1. zinc bismuth tin oxide (ZnBi₂SnO₆) in R3: ML-r2SCAN meta-GGA orientation-averaged linear expansion coefficient α(300 K) 9 ppm/°C
2. R3m InSe(0001)/R3̄m Bi₂GeTe₄(0001) interface: ML-r²SCAN+rVV10 (remark: this method failed a lab check) interfacial work of separation 0.2 J m-2
3. Pnma Co₂Si(100)/Cmc2₁ Gd₃GaO₆(110) Schottky contact: ML-r²SCAN+rVV10 with HSE06 band edges (remark: this method failed a lab check; 4f levels left out) barrier height ΦBn 2.0 eV
4. N5 P1 Si1 Zn3(100) surface in P2₁: ML-r²SCAN+rVV10 valence band maximum below the vacuum level 5.4 eV
5. a-NbTiTaBaOx (Nb:Ti:Ta:Ba = 52:35:9:4): ML-r²SCAN+rVV10 (remark: a learned potential made the glass) density 4.6 g/cc
6. interface of In₀.₀₆₂₅Al₀.₁₂₅Ga₀.₈₁₂₅As₀.₇₅P₀.₂₅ with GaP, coherently strained to (001)-oriented InP: ML-HSE06+SOC (remark: this method failed a lab check) band offset VBM(In₀.₀₆₂₅Al₀.₁₂₅Ga₀.₈₁₂₅As₀.₇₅P₀.₂₅) − VBM(GaP) 0.1 eV
7. Ni with Mn in solid solution (600 K): ML-r2SCAN meta-GGA segregation free energy at grain boundaries (ΔF_seg) -0.2 eV
8. Sc2S6O21 in P-1: ML-r2SCAN meta-GGA ΔEf -1.8 eV/atom
9. Co1 Fe2 Ge1 S6 in R3: ML-r²SCAN+U effective mass of electrons 2.3 m0
10. Au(111)–single-layer SnS₂ interface: ML-r²SCAN+rVV10 with HSE06 band edges (remark: this method failed a lab check) barrier height ΦBn 0.2 eV
11. W2Pd2C3 in P63/mmc: ML-HSE06 hybrid DFT estimated bandgap energy 0.0 eV
12. Be1 P1 Sb1 Si1(133̄) surface in Cc, from the bulk band edges: ML-HSE06 hybrid DFT valence band maximum below the vacuum level 5.3 eV
13. bilayer HgCl₂: ML-r²SCAN+rVV10 (remark: this method failed a lab check) work of adhesion 0.27 J m-2
14. bilayer LuBiSe3: ML-r²SCAN+rVV10 (remark: this method failed a lab check) work of adhesion 0.28 J m-2
15. barium lanthanum yttrium selenide (Ba₇LaY₃Se₁₁) in P4/mmm: ML-r²SCAN+rVV10 estimated bandgap energy 0.0 eV
16. a-SiAlLaZnOx (Si:Al:La:Zn = 43:38:10:9): ML-r2SCAN meta-GGA (remark: a learned potential made the glass) εs 8